Machine-learning estimates, not calculations

## HfZrO4 [Pc], C on O's site next to interstitial Be, an ordered alloy
ML-HSE06 results
pairing energy for (C_{O}–Beᵢ)⁶⁺ formed from C_{O}⁴⁺ + Beᵢ²⁺ (energy released on pairing): -0.72 eV

## monoclinic hafnium oxide, (Ag_{Hf}–F_{O}) defect complex
ML-predicted HSE06 results
pairing energy for (Ag_{Hf}–F_{O})⁻ formed from Ag_{Hf}²⁻ + F_{O}⁺ (energy released on pairing): 1.14 eV